ML-r2SCAN predicts that Li4Ba2SrP4 (Immm) has a G of 32.0 GPa.
ML-r2SCAN gives Fe4 Lu3 Si8 Tb1 (Pmm2, No. 25) a formation energy per atom of -0.55 eV per atom.